Surrogate-model predictions

Formula	Space group	System	Functional	E_bind (positive means attraction) for Ga_Al^{0} + N_O^{1-} -> (Ga_Al–N_O)^{1-} [eV]
α-Al2O3	R-3c	nitrogen–gallium complex (NO–GaAl)	ML-predicted hybrid DFT (HSE06)	0.24